Rough figures, taken from calculations and perturbed at random

Sc occupying one Hf site adjacent to Y at a site normally held by Hf in monoclinic HfO2 was studied in approximate HSE06 (remark: the host may rearrange around Sc_Hf–Y_Hf(+1); the host may rearrange around Sc_Hf(+1)), where its energy lowering upon pairing, Sc_Hf(+1) + Y_Hf(0) → Sc_Hf–Y_Hf(+1) equals 1.3 eV.